# Estimates from a network trained on simulations for possibly hypothetical materials

a film of RuB$_{2}$(001) (Pmmn) on Li$_{2}$Se(111) (Fm$\bar{3}$m) was studied in ML-r2SCAN+rVV10 (remark: this method failed a lab check), where its work of interfacial separation equals 1.12 J m⁻².